Formula  Space group  System  Functional  Remark  Result
SnMgNa2Si4O12  P21/c  Mg_Na + Na_Mg antisite pair, charge: 0  ML-r2SCAN  -  ΔE for site exchange of a nearby atom pair 1.4 eV
MgAc2O4  I4/mmm  H at an interstitial site  an ML model of the study of a defect (r²SCAN, against HSE06's band edges)  further charges may be stable  defect formation energy at mid-gap under the most favorable growth conditions 0.6 eV